Fe3Os on an amorphous HfO2 substrate, with 7 O/nm² at the interface by ML-DFT-r2SCAN (remark: a learned potential made the glass) => unrelaxed work of separation 2.47 J/m²
I-42d SiO2(100) grown on Ia-3d Y3Al5O12(110) by ML-r2SCAN+rVV10 with HSE06 band edges => valence offset (film less substrate) -1.17 eV
GaPd3Sb (P-6m2), (0001) slab by an ML model of the study of adsorption in HSE06+D4 (starting from r2SCAN's structures) => adsorption energy of F by HSE06+D4 -0.14 eV
Rh3YB (Pm-3m) by ML-DFT-r2SCAN => mean linear thermal expansion at 300 K 8.3 ppm/K